Estimates from a network trained on simulations for known or invented materials (not calculations).

When rhombohedral LaIr3Si7 (space group R-3c, rhombohedral) is calculated with ML-r2SCAN, the lowest plasmon is 19 eV.